Rough figures, taken from calculations and perturbed at random

Formula & Symmetry & Case & Functional & Trap level Et − Ev (2+/2-) [eV] \\
\hline
monoclinic HfO2 & P21/c & C on O's site next to Ti on Hf's site & approximate HSE06 & 2.94 \\